Rough figures, taken from calculations and perturbed at random

Calculations on Sc migration by the vacancy mechanism in ZnO (P63mc) (wurtzite, on Zn's site, paired with a vacancy of Zn, charge -1) with approximate DFT-HSE06 yield a (0 0 1) in-plane migration barrier of 1.35 eV.
Calculations on Vac(Zn)-mediated Ga(Zn) diffusion in zinc-blende ZnS (-1 charge state) with approximate DFT-r2SCAN yield a ΔEm for 3D migration of 1.37 eV.
Calculations on As diffusing interstitially in monoclinic ZrO2 (-1 charge state) with approximate DFT-r2SCAN yield a (1 0 0) in-plane migration barrier of 1.85 eV.
Calculations on Si migration by the interstitial mechanism in CdTe (F-43m) (zinc-blende, charge 0) with approximate DFT-r2SCAN yield a ΔEm for 3D migration of 0.78 eV.
With approximate DFT-HSE06, we obtain for Vac(Y)-mediated Zr(Y) diffusion in bixbyite Y2O3 (-2 charge state) a ΔEm for 3D migration of 3.56 eV.
With approximate DFT-r2SCAN, we obtain for Ar diffusing interstitially in rhombohedral YOF (neutral) a (0 0 1) in-plane migration barrier of 0.95 eV.
Calculations on Vac(Ti)-mediated Au(Ti) diffusion in rock-salt TiC with approximate DFT-r2SCAN (remark: The search reached its limit of time before it had tried every likely hop, so a lower path is likelier than usual; The C atoms round a vacancy of Ti can bond to each other in many ways, of which a search meets only some) yield a ΔEm for 3D migration of 6.33 eV.
Calculations on Ca diffusing interstitially in ordered crystalline InGaZnO4 (+2 charge state) with approximate DFT-r2SCAN yield a migration energy (Em) parallel to [0 1 0] of 1.66 eV.